Estimates, from a fitted model

For each compound: ML-estimated shear modulus [GPa]; ML-estimated enthalpy of formation from the elements [eV atom⁻¹]; ML-estimated Debye temperature [kelvin]
Zn4H6S4O15 | 22.2 -1.4 374
Sb4S10 | 13.3 -0.21 207
Mg3As1.4925Al0.4975Se0.002Te0.008 | 29.8 -0.57 352
Sc0.54Mg0.46 | 28.3 -0.11 386
Eu2BeSb2 | 29.1 -0.9 218
HfNb2 | 28.2 -0.05 185
BaPtO3 | 32.8 -1.8 259
Bi0.23Sb1.77Te3 | 19.0 -0.13 165
ErZrAl2 | 56 -0.53 360
YMn2B2 (space group Cmmm, no. 65) | 91 -0.47 526
HfFe2Hg3B3Ir3 | 69 -0.29 265
Co0.99Fe0.01F2 | 36.3 -2.3 425
Ca0.98Sr0.02CO3 | 34.0 -2.5 493
MnSiS2 | 27.2 -0.80 325
Ti0.4B1.97Rh0.6 | 158 -0.58 717
Ge0.95Ga0.05 | 40.9 0.01 336
Sr3Ga4Fe2Ir2O15 | 47.2 -2.1 382
Ni0.9Pd0.1 | 79 -0.03 429
KP3H2O9 | 17.4 -2.2 373
TlH2N3Te | 8.4 0.26 165
Ti3Si0.77Ge0.23C2 | 138 -0.9 761
Ti4AlP3 | 90 -1.2 600
Nb4.52Ta0.25Te4 | 42.3 -0.45 251
Y2IrO | 46.3 -1.9 273
Na4Tb3NbF18 | 26.6 -3.7 343
Te3Ga | 16.3 -0.28 178
Na2LiGaP2 | 26.8 -0.64 379
Li2H4Pd | 20.2 -0.35 388
Tl0.6Al0.4 | 8.5 0.09 113
NdGdO3 | 68 -3.8 393
Nb0.9V0.1C0.964 | 204 -0.69 777
TiB1.89Ge0.08 | 238 -1.0 1122